Surrogate-model predictions

We ran ML-r2SCAN+rVV10 on the Ag(001)/PbO(001) interface (remark: this method failed a lab check: a work of adhesion's change between two substrates) and found that its work of separation (WoS) is 0.7 J/m^2.
We ran ML-r2SCAN+rVV10 on Li₃P(0001) on top of LuTaO₄(010) and found that its work of interfacial separation is 0.62 J/m^2.
When MoB₂(101̄4) on top of HfTe₃(001) is calculated with ML-r2SCAN+rVV10, the work of interfacial separation is 1.29 J/m^2.
We ran ML-r2SCAN+rVV10 on IrGe(011) on top of TiO₂(101) [I4₁/amd] (remark: this method failed a lab check: work of separation) and found that its work of interfacial separation is 0.87 J/m^2.
We ran ML-r2SCAN+rVV10 on CaF₂(111) on top of InS(010) and found that its work of interfacial separation is 0.45 J/m^2.
We ran ML-r2SCAN+rVV10 on Cr₂AlC(101̄0) on top of WSi₂(101) and found that its work of interfacial separation is 2.17 J/m^2.
We ran ML-r2SCAN+rVV10 on the Be(0001)/TaC(001) interface (remark: this method has passed no lab check, and failed one on pairs that react) and found that its work of separation (WoS) is 2.07 J/m^2.
We ran ML-r2SCAN+rVV10 on Cmcm YSi(111) on Pm-3m UO3(110) (remark: this method failed a lab check: work of separation) and found that its work of interfacial separation is 2.22 J/m^2.